Machine-learning estimates, not calculations

cubic Cu3NbS4(100)/cubic ZnS(100) junction; surrogate r²SCAN+rVV10; work of interfacial separation 0.94 J m-2
Fm-3m SrF2(111) on Pnma CaH2(100); surrogate r²SCAN+rVV10; work of interfacial separation 0.66 J m-2
Fm-3m LiI(111) on P43212 ZnP2(001); surrogate r²SCAN+rVV10; work of interfacial separation 0.4 J m-2
post-perovskite CaPtO3(010)/tetragonal Ba2PbO4(001) junction; surrogate r²SCAN+rVV10; work of interfacial separation 1.91 J m-2
orthorhombic W2C(010)/rhombohedral B(01-12) junction; surrogate r²SCAN+rVV10 (remark: this method failed a lab check: work of separation); work of interfacial separation 4.73 J m-2
orthorhombic Pb3O4(110)/cubic BaF2(110) junction; surrogate r²SCAN+rVV10; work of interfacial separation 0.38 J m-2
B2 TbMg(110)/tetragonal InBi(001) junction; surrogate r²SCAN+rVV10; work of interfacial separation 1.57 J m-2
perovskite Ti3AlC(100)/hexagonal Ti2AlC(0001) junction; surrogate r²SCAN+rVV10; work of interfacial separation 3.99 J m-2
P-3m1 HfS2(0001) on P21/m ZrS3(001); surrogate r²SCAN+rVV10; work of interfacial separation 0.26 J m-2
P-6m2 ZrTe(10-10) on Pnma MoO3(100); surrogate r²SCAN+rVV10 (remark: this method failed a lab check: work of separation); work of interfacial separation 0.83 J m-2
I-4 ZnGa2Se4(100) on Fd-3m MgAl2O4(100); surrogate r²SCAN+rVV10; work of interfacial separation 0.98 J m-2
orthorhombic YGe3(010)/orthorhombic Sn2S3(101) junction; surrogate r²SCAN+rVV10 (remark: this method failed a lab check: work of separation); work of interfacial separation 1.45 J m-2
rhombohedral NiS(02-21)/rock-salt HoS(100) junction; surrogate r²SCAN+rVV10; work of interfacial separation 1.68 J m-2
cubic TiC(100)/orthorhombic PbBr2(001) junction; surrogate r²SCAN+rVV10 (remark: this method failed a lab check: work of separation); work of interfacial separation 0.43 J m-2
cubic LaCd(100)/rhombohedral La4Ti3O12(0001) junction; surrogate r²SCAN+rVV10 (remark: this method failed a lab check: work of separation); work of interfacial separation 1.56 J m-2
P-4m2 AlInP2(100) [zincblende (110)] on P42/ncm AuBr(001); surrogate r²SCAN+rVV10; work of interfacial separation 0.2 J m-2
Heusler Co2FeGa(100)/rock-salt TbN(100) junction; surrogate r²SCAN+rVV10 (remark: this method failed a lab check: work of separation); work of interfacial separation 2.74 J m-2
Fm-3m KCl(100) on R-3m NaScO2(10-14); surrogate r²SCAN+rVV10; work of interfacial separation 0.34 J m-2
B20 PdGa(100)/rhombohedral Ga3PO7(11-20) junction; surrogate r²SCAN+rVV10 (remark: this method failed a lab check: work of separation); work of interfacial separation 1.87 J m-2
tetragonal V8N(110)/hexagonal InGaO3(11-20) junction; surrogate r²SCAN+rVV10 (remark: this method failed a lab check: work of separation); work of interfacial separation 3.34 J m-2
body-centered tetragonal In(110)/cubic TaIr3(111) junction; surrogate r²SCAN+rVV10; work of interfacial separation 2.95 J m-2
tetragonal CuAl2(101)/rhombohedral KLaTe2(01-12) junction; surrogate r²SCAN+rVV10 (remark: this method failed a lab check: work of separation); work of interfacial separation 0.77 J m-2
FeB-type ZrGe(010)/hexagonal SrPd5(10-10) junction; surrogate r²SCAN+rVV10; work of interfacial separation 3.85 J m-2
rhombohedral BaTiO3(11-20)/tetragonal Ba2CaWO6(112) junction; surrogate r²SCAN+rVV10; work of interfacial separation 2.51 J m-2